These calculated values have been blurred a little, so none is exact

We ran approximate DFT-HSE06 on B on Al's site next to Mg on Al's site in wurtzite AlN in P63mc and found that its pair binding energy (neutral defects, isolated defects minus complex) is 1.05 eV. When a vacant nitrogen site neighboring a germanium substitutional on silicon in β-N<sub>4</sub>Si<sub>3</sub> is calculated with approximate DFT-HSE06, the pair binding energy ((Ge<sub>Si</sub>–Va<sub>N</sub>)<sup>•••</sup> from Ge<sub>Si</sub><sup>×</sup> + Va<sub>N</sub><sup>•••</sup>, isolated defects minus complex) is 0.29 eV. When interstitial hydrogen neighboring an yttrium substitutional on hafnium in ordered Hf<sub>0.5</sub>Zr<sub>0.5</sub>O<sub>2</sub> in Pc (alloy with ordered site occupancy) is calculated with approximate DFT-HSE06, the pair binding energy (neutral defects, isolated defects minus complex) is 5.12 eV. When a tantalum substitutional on hafnium neighboring an aluminum substitutional on hafnium in HfO<sub>2</sub> in Pca2<sub>1</sub> is calculated with approximate DFT-HSE06, the pair binding energy ((Al<sub>Hf</sub>–Ta<sub>Hf</sub>)<sup>×</sup> from Al<sub>Hf</sub>′ + Ta<sub>Hf</sub><sup>•</sup>, isolated defects minus complex) is 0.42 eV. When a germanium substitutional on silicon neighboring a beryllium substitutional on silicon in 4H-CSi in P6<sub>3</sub>mc is calculated with approximate DFT-HSE06, the pair binding energy (neutral defects, isolated defects minus complex) is 0.03 eV. When a zinc substitutional on gallium neighboring a lithium substitutional on gallium in β-Ga<sub>2</sub>O<sub>3</sub> is calculated with approximate DFT-HSE06, the pair binding energy (neutral defects, isolated defects minus complex) is 0.83 eV. When a zinc substitutional on gallium neighboring an arsenic substitutional on nitrogen in wurtzite GaN is calculated with approximate DFT-HSE06 (remark: As_N–Zn_Ga(+3) can rearrange into a lower defect; As_N–Zn_Ga can rearrange into a lower defect), the pair binding energy (Fermi level at the valence band maximum, isolated defects minus complex) is 1.85 eV.